Machine-learning estimates for possibly hypothetical materials (not calculations):

We ran ML-HSE06, on the structure from r2SCAN+U on K3La2TaBi4O13 (Pm) and found that its ε$_{∞}$ is 4.4.

When Co2 O4 Si1 (P2$_{1}$) is calculated with ML-r2SCAN0, the ε$_{∞}$ is 3.2.

When B2 Mg3 N4 (C222$_{1}$) is calculated with ML-DFT-r2SCAN, the ε$_{∞}$ is 3.6.

We ran ML-DFT-HSE06 on AlGa3Sn4Po2O18 (Cc) and found that its ε$_{∞}$ is 4.3.

When Cs2 O4 Si1 Sn1 (R-3m) is calculated with ML-DFT-r2SCAN, the r2SCAN high-frequency relative permittivity is 3.2.

When B1 Cs1 H4 (P4$_{2}$/nmc) is calculated with ML-DFT-HSE06, the ε$_{∞}$ is 2.4.

When Cr3 Ga1 Mn2 Se8 (R-3m) is calculated with ML-DFT-r2SCAN, the r2SCAN high-frequency relative permittivity is 10.

We ran ML-DFT-HSE06 on F5 Fe2 H3 N3 Se2 (C2/c) and found that its ε$_{∞}$ is 3.8.

We ran ML-DFT-HSE06 on Bi1 In1 S3 (Pnma) and found that its ε$_{∞}$ is 8.

We ran ML-DFT-r2SCAN on I2 Mg1 O6 (P2$_{1}$) and found that its ε$_{∞}$ is 3.5.

When Br8 Cs1 Na7 (Pca2$_{1}$) is calculated with ML-DFT-r2SCAN, the ε$_{∞}$ is 2.6.

When Y23Al6InGa2N32 (P-43m) is calculated with ML-DFT-r2SCAN, the r2SCAN high-frequency relative permittivity is 6.7.